A fitted model's guesses for known or invented materials (not calculations)

According to ML-r2SCAN+rVV10 and HSE06, FeH9C2S3Cl3O3 in P2_1/c has a high-frequency dielectric constant of 3.05.